Calculated results with some random noise added

Q: What does approximate HSE06 give for a H_i interstitial next to an O interstitial in alpha-quartz SiO2 (P3221)?
A: The binding energy (positive if they attract) (Fermi level at mid-gap) is 3.24 eV.

Task: estimate the approximate HSE06 result for Be substituting for Si next to Sc on the Si site in 4H-SiC (remark: Be_Si–Sc_Si can rearrange into a lower defect).
Answer: complex binding energy, Be_Si(0) + Sc_Si(0) → Be_Si–Sc_Si(0) 0.59 eV

Task: estimate the approximate HSE06 result for substitutional calcium on the aluminum sublattice next to interstitial copper in sapphire (Al2O3).
Answer: binding energy (positive if they attract) (Ca_Al(-1) + Cu_i(+2) → Ca_Al–Cu_i(+1)) 0.87 eV

Task: estimate the approximate HSE06 result for the 1NN complex of P at a site normally held by Si with F at a site normally held by O in HfSiO4 (I41/amd).
Answer: pair binding energy at total charge +2 -1.5 eV

Task: estimate the approximate HSE06 result for a nearest-neighbor pair of substitutional sulfur on the silicon sublattice and bismuth replacing a silicon atom in diamond cubic Si (Fd-3m).
Answer: binding energy (positive if they attract) (between neutral defects) 1.63 eV

Q: What does approximate HSE06 give for C on O's site next to Nb on Zr's site in monoclinic ZrO2 (P21/c)?
A: The binding energy of the pair in charge state -1 is 1.03 eV.

Task: estimate the approximate HSE06 result for a Sb_Si substitution next to a vacant germanium site in SiGe, ordered as zinc blende (the real alloy is random) (remark: Sb_Si–v_Ge(-1) can rearrange into a lower defect; Sb_Si–v_Ge can rearrange into a lower defect; v_Ge(-2) can rearrange into a lower defect).
Answer: binding energy (positive if they attract) (Sb_Si(+1) + v_Ge(-2) → Sb_Si–v_Ge(-1)) 2 eV

Q: What does approximate HSE06 give for Na on Ca's site next to Na on Ca's site in fluorite CaF2?
A: The binding energy (positive if they attract) (Na_Ca(0) + Na_Ca(0) → Na_Ca–Na_Ca(0)) is 0.25 eV.

Q: What does approximate HSE06 give for zirconium in place of one scandium atom next to an extra, interstitial hydrogen atom in cubic Sc2O3 (Ia-3)?
A: The binding energy at E_F = the conduction band's bottom is 0.24 eV.

Q: What does approximate HSE06 give for Y substituting for Hf as a nearest neighbour of substitutional Y on the Hf site in polar orthorhombic HfO2 (Pca21)?
A: The charge-neutral pair binding energy is 0.79 eV.

Task: estimate the approximate HSE06 result for Sc on Ti's site next to Sc on Ti's site in tetragonal SrTiO3 (remark: sensitive to the host's soft mode; the perfect host can distort, which the reference lacks).
Answer: binding energy of the complex formed via Sc_Ti(-1) + Sc_Ti(-1) → Sc_Ti–Sc_Ti(-2) -0.38 eV

Task: estimate the approximate HSE06 result for the V_Ge-Li_i complex in germanium (remark: the atom fills the vacancy).
Answer: binding energy of the complex formed via v_Ge(-4) + Li_i(+1) → v_Ge–Li_i(-3) 1.37 eV